{"formula": "GdMn₈Al₂B₇", "sg": "P3̄1m, no. 162", "xc": "ML-r²SCAN", "enthalpy of formation [eV/atom]": -0.34}
{"formula": "La₅Y₃Mg₃Ti₄Ir₄Pd₃", "sg": "R3m, no. 160", "xc": "ML-r²SCAN", "enthalpy of formation [eV/atom]": -0.60}
{"formula": "C₉F₂₅NOPbSi₂", "sg": "P1̄, no. 2", "xc": "ML-r2SCAN+rVV10", "enthalpy of formation [eV/atom]": -1.90}
{"formula": "La4Co2Ni5", "sg": "P2/m", "xc": "ML-r²SCAN", "enthalpy of formation [eV/atom]": -0.12}
{"formula": "LiCuZnF6", "sg": "Imma", "xc": "ML-r²SCAN", "enthalpy of formation [eV/atom]": -2.30}
{"formula": "BiTa₃S₆", "sg": "R3̄c, no. 167", "xc": "ML-HSE", "enthalpy of formation [eV/atom]": -1.04}
{"formula": "Rb₃NaTh₂Te₃S₃", "sg": "C2/m, no. 12", "xc": "ML-r2SCAN+rVV10", "enthalpy of formation [eV/atom]": -1.70}
{"formula": "PuIBrF", "sg": "R3m, no. 160", "xc": "ML-r2SCAN+rVV10", "enthalpy of formation [eV/atom]": -2.53}
{"formula": "Co10Al3B8", "sg": "Immm", "xc": "ML-r²SCAN", "enthalpy of formation [eV/atom]": -0.31}
{"formula": "K3Sc3Se2S4O18", "sg": "P21/c", "xc": "ML-r²SCAN", "enthalpy of formation [eV/atom]": -2.17}
{"formula": "AuCu₅Ge₂", "sg": "Pbam, no. 55", "xc": "ML-r²SCAN", "enthalpy of formation [eV/atom]": 0.05}
{"formula": "Ni₃In₂Sn", "sg": "Pmma, no. 51", "xc": "ML-r²SCAN", "enthalpy of formation [eV/atom]": -0.20}
{"formula": "Ra₂H₁₅W₁₄N₃", "sg": "P3, no. 143", "xc": "ML-r2SCAN+rVV10", "enthalpy of formation [eV/atom]": -0.18}
{"formula": "RaCa₃Ti₄O₁₂", "sg": "Pm, no. 6", "xc": "ML-r²SCAN", "enthalpy of formation [eV/atom]": -3.41}
{"formula": "Tb4S5", "sg": "I4/m", "xc": "ML-r2SCAN+rVV10", "enthalpy of formation [eV/atom]": -2.41}
{"formula": "ZnGa₂", "sg": "I4/mmm, no. 139", "xc": "ML-r²SCAN", "enthalpy of formation [eV/atom]": 0.12}
{"formula": "Cu8ZnAl2", "sg": "C2/m", "xc": "ML-r²SCAN", "enthalpy of formation [eV/atom]": -0.13}
{"formula": "Ca₂Pd₃Au", "sg": "R3̄m, no. 166", "xc": "ML-r²SCAN", "enthalpy of formation [eV/atom]": -0.75}
{"formula": "SrIn2BiSb", "sg": "Pm", "xc": "ML-r2SCAN+rVV10", "enthalpy of formation [eV/atom]": -0.50}
{"formula": "AgIn₃", "sg": "Cmcm, no. 63", "xc": "ML-r²SCAN", "enthalpy of formation [eV/atom]": 0.01}
{"formula": "SrY₂PdO₅", "sg": "P4/mbm, no. 127", "xc": "ML-r²SCAN", "enthalpy of formation [eV/atom]": -2.94}
{"formula": "Tb₆In₂Sn₃N₄", "sg": "P6₃/mmc, no. 194", "xc": "ML-r²SCAN", "enthalpy of formation [eV/atom]": -1.25}
{"formula": "MgNb₂CO₂", "sg": "P3̄m1, no. 164", "xc": "ML-r²SCAN", "enthalpy of formation [eV/atom]": -1.82}
{"formula": "TiIr3Ga2", "sg": "P4/mmm", "xc": "ML-r²SCAN", "enthalpy of formation [eV/atom]": -0.66}